Estimates for ideal, clean interfaces

We ran ML-predicted r2SCAN+rVV10 on a film of P6$_3$/mmc V$_2$AlC(0001) on R-3c AlF$_3$(0001) (remark: this method failed a lab check: work of separation) and found that its interfacial work of separation is 1.86 J/m^2.

We ran ML-predicted r2SCAN+rVV10 on P-3m1 SiTe2(0001) on P21/m TaS3(10-1) and found that its interfacial work of separation is 0.22 J/m^2.

We ran ML-predicted r2SCAN+rVV10 on a film of Fm-3m Pt(110) on I4$_1$/a SrMoO$_4$(001) (remark: this method failed a lab check: work of separation) and found that its interfacial work of separation is 1.01 J/m^2.

When a film of Pnma CaTiO$_3$(100) on P2/c GdTaO$_4$(001) is calculated with ML-predicted r2SCAN+rVV10, the interfacial work of separation is 1.62 J/m^2.

When a film of P-42$_1$m BaS$_3$(001) on P-3m1 Nd$_2$O$_2$Se(0001) is calculated with ML-predicted r2SCAN+rVV10, the interfacial work of separation is 0.56 J/m^2.

We ran ML-predicted r2SCAN+rVV10 on a film of Pm-3m TbMg(100) on P4/nmm WO$_3$(001) (remark: this method failed a lab check: work of separation) and found that its interfacial work of separation is 4.43 J/m^2.

When a film of Cmcm SrSn(010) on P6/mmm BaAg$_5$(10-10) is calculated with ML-predicted r2SCAN+rVV10, the interfacial work of separation is 1.14 J/m^2.

When a film of P6$_3$/mcm Nb$_5$N$_6$(10-10) on Fm-3m Pt(100) is calculated with ML-predicted r2SCAN+rVV10, the interfacial work of separation is 4.53 J/m^2.

We ran ML-predicted r2SCAN+rVV10 on P4/mmm MnPd(110) on Pm-3m LaMg(110) and found that its interfacial work of separation is 2.56 J/m^2.

We ran ML-predicted r2SCAN+rVV10 on Hf(0001) on a TiSi$_2$(010) (C54 structure) substrate (remark: this method has passed no lab check, and failed one on pairs that react) and found that its interfacial work of separation is 3.98 J/m^2.

When a film of Fm-3m TiC(100) on P2$_1$3 OsSi(100) is calculated with ML-predicted r2SCAN+rVV10 (remark: this method failed a lab check: work of separation), the interfacial work of separation is 3.23 J/m^2.

We ran ML-predicted r2SCAN+rVV10 on a film of Fm-3m LaP(100) on P3$_1$21 BeF$_2$(01-11) and found that its interfacial work of separation is 0.92 J/m^2.